Surrogate-model predictions

ZnSe(110) [F-43m] on top of AlF₃(11-20) [R-3c] by ML-predicted r²SCAN+rVV10 -> work of separation 0.51 J/m²
Nb₃Ge(100) [Pm-3n] on top of Ba₄Sb₂O(001) [I4/mmm] by ML-predicted r²SCAN+rVV10 (remark: this method failed a lab check: work of separation) -> work of separation 1.85 J/m²
P63/mcm Ti5Si3(10-10) on Fm-3m SrO(100) by ML-predicted r²SCAN+rVV10 (remark: this method failed a lab check: work of separation) -> work of separation 1.65 J/m²
Zn(0001)/WO₃(−101) interface by ML-predicted r²SCAN+rVV10 (remark: this method failed a lab check: a work of adhesion's change between two substrates) -> work of separation 0.68 J/m²